A fitted model's guesses for possibly hypothetical materials

intermetallic LaPd (space group Pm$\bar{3}$m, cubic), (211) slab
functional: ML-DFT-r2SCAN
work function: 2.67 eV